According to ML-DFT (r2SCAN), a neutral Ir vacancy defect in Sr2IrPt3As4 in #115 (Ir-rich) has a formation energy of -0.05 eV.

At the ML-r2SCAN+rVV10 level, a neutral S vacancy defect in Tm11S15 in #12 (S-rich) shows a formation energy of 5.06 eV.

At the ML-DFT (r2SCAN) level, a neutral As vacancy defect in TiAs2 (titanium diarsenide) in #70 (As-rich) shows a formation energy of 1.59 eV.

At the ML-DFT (r2SCAN) level, a neutral N vacancy in ScZrN2 in P4/nmm (N-rich) shows a formation energy of 4.05 eV.